Every entry in this file is a machine-learned estimate of what the listed functional would return, not a calculated or measured result. Some random noise has been added.

We consider Ir2Si on SiGe(001) with an extra Ti atom between lattice sites at the interface (remark: an idealized interface), for which the estimated r2SCAN segregation energy per atom (most stable interface position minus a position inside the semiconductor) is -2.90 eV.
Within the estimated HSE06 approximation, the pair dissociation energy (energy needed to split the neutral pair into isolated neutral defects) for a single Cr interstitial as a nearest neighbour of Hf on the Ge sublattice in SiGe, ordered as zinc blende (the real alloy is random) takes the value about 1.2 eV.
The estimated HSE06 functional places the binding energy for a complex of the Mn interstitial and the Cu interstitial at nearest-neighbour separation in polar orthorhombic HfO2 (remark: all defects neutral) at 0.3 eV.
Our estimated r2SCAN estimate of the solute segregation energy (energy with the dopant at its preferred interface site less that with it in the semiconductor) for interstitial C at the interface between Ni2Si and Ge(111) (remark: an idealized interface) is -1.90 eV.
For the Na_i defect at the plane of contact between Gd and Si(001) (remark: an idealized interface), the bulk-to-interface segregation energy at the estimated r2SCAN level of theory is -2.6 eV.
For one Cl atom in an interstitial position attached to a dopant-vacancy complex of composition Te4V in silicon, the neutral-interstitial binding energy at the estimated HSE06 level of theory is 0.6 eV.
Note on CuAl2-type Ta2Si(112) coated with Ba(110), with 6.9 atoms/nm² of H at the boundary (remark: not checked against measurements): work of separation after relaxation with estimated r2SCAN is 2.0 J/m².
Density functional theory with estimated r2SCAN puts the best-site segregation energy (interface minus semiconductor interior) for the C_i defect at the buried interface of Pd5B2-covered Ge(001) (remark: an idealized interface) at -2.1 eV.
What does estimated r2SCAN+rVV10 give for the work of separation (relaxed separated slabs minus the joined interface, per unit area, with the impurity on its preferred side) of Cu(001) on Sb2O3(100) (valentinite structure) with C at a coverage of 0.38 ML trapped beneath the film (remark: this method failed a lab check: a work of adhesion's change between two substrates)? 0.4 J/m2.
In the estimated r2SCAN description of the In/Si(110) heterointerface hosting As substituting for Si (remark: an idealized interface), the interfacial dopant segregation energy is about -0.9 eV.
The energy of segregation (dopant at the optimal interface site minus dopant in the semiconductor) obtained with estimated r2SCAN for an extra Pd atom between lattice sites sitting between the amorphous Ti0.6Zn0.4O1.6 film and the SiGe(001) surface (remark: an idealized interface; a learned potential made the glass) is -0.7 eV.
Estimated r2SCAN predicts the interfacial dopant segregation energy for Mg substituting for Si placed at the amorphous HfO2-on-Si(001) interface (remark: an idealized interface; a learned potential made the glass) to be -1.84 eV.
[estimated r2SCAN] The work of adhesion (energy per area to part the interface into relaxed surfaces, leaving the impurity where the energy is lower) for a layer of Cr(110) on a substrate of bixbyite-type Y2O3(110) with 7.6 B atoms per square nanometre sandwiched between them (remark: not checked against measurements) is 1.6 J/m².
The estimated r2SCAN data give the best-site segregation energy (interface minus semiconductor interior) for a single N interstitial where ErS meets Si(111) (remark: an idealized interface) as -1.7 eV.
For a monovacancy with one Bi and three Zn substituted in its first shell in Ge (remark: all defects neutral), the total binding energy at the estimated HSE06 level of theory is about 4.9 eV.
Property: relaxed separation work; system: rock salt-type ZrC(001) covered first with O at 0.75 monolayer coverage and then with Tl(0001) (remark: this method has passed no lab check, and failed one on pairs that react); estimated r2SCAN+rVV10 value: 0.6 J/m2.
Estimated HSE06 predicts the pairing energy (isolated neutral defects minus neutral pair, positive if bound) for the first-neighbour pair formed by the Mo monovacancy and substitutional Au on the Mo site in monolayer MoS2 to be 1.21 eV.
[estimated HSE06] The binding energy (cost of moving the two defects far apart, all species neutral) for the nearest-neighbour configuration of the F-on-Sb substitution and Pd at an interstitial site in GaSb is 1.46 eV.
